{"compound": "amorphous Ge–Sb–Te–Se (30 at.% Ge, 21 at.% Sb, 15 at.% Te and 34 at.% Se)", "method": "ML-r²SCAN with HSE06's shift", "remark": "a learned potential made the glass; this method failed a lab check", "estimated Tauc bandgap Eg [eV]": 0.65}
{"compound": "amorphous Fe51Ta30La19 oxide", "method": "ML-r²SCAN with HSE06's shift", "remark": "a learned potential made the glass; this method failed a lab check", "estimated Tauc bandgap Eg [eV]": 4.29}
{"compound": "amorphous In–Si–Se (36 at.% In, 24 at.% Si and 40 at.% Se)", "method": "ML-r²SCAN with HSE06's shift", "remark": "a learned potential made the glass; this method failed a lab check", "estimated Tauc bandgap Eg [eV]": 0.79}
{"compound": "amorphous Si76Y13Ca11 oxynitride with 20% N", "method": "ML-r²SCAN with HSE06's shift", "remark": "a learned potential made the glass; this method failed a lab check", "estimated Tauc bandgap Eg [eV]": 5.47}
{"compound": "amorphous silicon lanthanum magnesium oxide (La/(Si+La+Mg) = 0.13, Mg/(Si+La+Mg) = 0.1)", "method": "ML-r²SCAN with HSE06's shift", "remark": "a learned potential made the glass; this method failed a lab check", "estimated Tauc bandgap Eg [eV]": 6.66}
{"compound": "amorphous Sn–Ge–Se–S (36 at.% Sn, 20 at.% Ge, 35 at.% Se and 9 at.% S)", "method": "ML-r²SCAN with HSE06's shift", "remark": "a learned potential made the glass; this method failed a lab check", "estimated Tauc bandgap Eg [eV]": 0.58}
{"compound": "amorphous SiTiLaBOx (Si:Ti:La:B = 57:24:13:6)", "method": "ML-r²SCAN with HSE06's shift", "remark": "a learned potential made the glass; this method failed a lab check", "estimated Tauc bandgap Eg [eV]": 4.64}
{"compound": "amorphous P12As9Se62Te17", "method": "ML-r²SCAN with HSE06's shift", "remark": "a learned potential made the glass; this method failed a lab check", "estimated Tauc bandgap Eg [eV]": 1.14}